Estimates only: a machine-learned model predicted what each named method would give, and no value below is a calculation or measurement. Some random noise has been added.

Going by ML-estimated r2SCAN, the work of separation (relaxed, with the impurity staying on whichever surface gives the lower energy) for a layer of Pb(111) on a substrate of RuB2(110) (ruthenium diboride structure) with 5.5 atoms of S per square nanometre sandwiched between them (remark: not checked against measurements) should be 0.40 J/m².
Entry for the interface between TiAl(101) and Ti-ended Mn5Si3-type Ti5Si3(10-11) containing N impurities at 9.8e14 cm⁻² (remark: not checked against measurements): ML-estimated r2SCAN film-substrate work of separation (including relaxation, with the impurity remaining on the surface where it is more stable) = 2.7 J/m2.
The table lists the ML-estimated r2SCAN+rVV10 film-substrate work of separation (including relaxation, with the impurity remaining on the surface where it is more stable) for the Ta(110)-on-HfO2(-111) (baddeleyite structure) interface carrying 4.6 B atoms per square nanometre (remark: this method failed a lab check: a work of adhesion's change between two substrates) as 1.8 J/m².
The ML-estimated r2SCAN+rVV10 prediction for the relaxed separation work of the Mo(110)/matlockite-type LaOCl(001) interface with O at 10.7 atoms per nm² (remark: this method failed a lab check: a work of adhesion's change between two substrates) is 0.53 J/m2.
The ML-estimated r2SCAN+rVV10 functional places the work of separation for RuAl(110) on β-YF3-type YF3(001) with O at a dose of 5.7e14 cm^-2 where the two meet (remark: this method failed a lab check: a work of adhesion's change between two substrates) at 1.07 J/m².
Next is the Pt(111)/fluorite-type CeO2(111) junction incorporating 3.4 atoms/nm² of S (remark: this method failed a lab check: a work of adhesion's change between two substrates), where ML-estimated r2SCAN+rVV10 puts the relaxed adhesion energy (work per area to split the interface, minimized over which surface keeps the impurity) at 0.53 J/m2.
ML-estimated r2SCAN puts the film-substrate work of separation (including relaxation, with the impurity remaining on the surface where it is more stable) for an overlayer of Co(0001) on TiO2(100) (rutile structure) with 8.6e14 B atoms per square centimetre at the buried interface (remark: not checked against measurements) at 1.2 J/m².
Density functional theory with ML-estimated r2SCAN+rVV10 puts the relaxed separation work (lower of the values for leaving the impurity on the film or on the substrate) for the Cu3Au(111)/IrO2(110) (rutile structure) junction incorporating 5.0 N atoms per square nanometre (remark: this method has passed no lab check, and failed one on pairs that react) at 1.8 J/m².
Estimated interfacial work of separation (both surfaces relaxed, impurity retained by the one that binds it more strongly) for Ni(111) on Pt-ended delafossite-type PtCoO2(0001) with C at 3/4 monolayer coverage where the two meet (remark: this method has passed no lab check, and failed one on pairs that react) (ML-estimated r2SCAN+rVV10): 5.4 J/m2.
As for an interface holding a sheet density of 7.2e14 C atoms per cm² between TiN(001) and Ti-ended 312 MAX-type Ti3SiC2(0001) (remark: this method has passed no lab check, and failed one on pairs that react), the relaxed separation work (lower of the values for leaving the impurity on the film or on the substrate) with ML-estimated r2SCAN+rVV10 comes out at 2.0 J/m².
We consider polar orthorhombic hafnia-type HfO2(100) coated with Mo(110), with 9.2 atoms of N per square nanometre at the boundary (remark: not checked against measurements), for which the ML-estimated r2SCAN relaxed work of adhesion is 1.2 J/m2.
For CdF2(111) (fluorite structure) coated with Ag(001), with 7.0e14 C atoms per square centimetre at the boundary (remark: not checked against measurements), the ML-estimated r2SCAN work of separation (relaxed separated slabs minus the joined interface, per unit area, with the impurity on its preferred side) is 0.3 J/m².
